Estimated by a model fitted to DFT

## α-quartz SiO2, Cd_Si-Nb_Si pair
ML-predicted HSE06 results
complex binding energy for total charge +1: 0.99 eV

## α-Al2O3, I replacing an O atom paired with an extra, interstitial F atom
ML-predicted HSE06 results
binding energy, neutral complex from neutral partners: 6.89 eV